Read every value below as a machine-learned estimate of what the stated method would give, not as a calculation or measurement. Some random noise has been added.

According to ML-estimated DFT-r2SCAN, the dopant segregation energy (positive if the dopant prefers the semiconductor interior to every interface site) for substitutional beryllium at the interface that Si (111) forms with RhSn (relaxed from COD 1538742) (remark: an idealized interface) equals about -1.84 eV.
In this work, the segregation energy (energy change on moving the dopant from inside the semiconductor to its most stable interface site) for a single ruthenium interstitial where PtGa2 meets Si (111) (remark: an idealized interface) at the ML-estimated DFT-r2SCAN level is -1.9 eV.
Estimated solute segregation energy (energy with the dopant at its preferred interface site less that with it in the semiconductor) for an interface between PdGe and Si (001) containing the nitrogen interstitial (remark: an idealized interface) (ML-estimated DFT-r2SCAN): -1.0 eV.
Note on interstitial molybdenum at the interface of Hf3Si2 on Si (111) (remark: an idealized interface): dopant segregation energy with ML-estimated DFT-r2SCAN is -2.0 eV.
In this work, the interface segregation energy for a single chromium interstitial at the Si (111) face beneath a layer of MgPd (relaxed from COD 1538006) (remark: an idealized interface) at the ML-estimated DFT-r2SCAN level is -1.6 eV.
If you need the segregation energy (best interface site versus semiconductor bulk, negative values favour pile-up) for beryllium occupying one Si site in the interfacial region of Zr5Ge3/SiGe (001) (remark: an idealized interface), ML-estimated DFT-r2SCAN gives -1.5 eV.
